ML-r²SCAN predicts that PtMn2Ge (space group Fmm2) has an unscreened free-carrier plasma energy ħω_p of 2.80 eV.

ML-r²SCAN gives Au3Ca4Si (space group Pmm2) an imaginary part of the interband dielectric function at 2 eV of 10.0.

ML-r²SCAN predicts that Pt2RuCr (space group P4/mmm) has a current spin polarization of 26 %.

ML-r²SCAN predicts that MnW4Si2 (space group C2/m) has a wavelength at the reflectance minimum of 494 nm.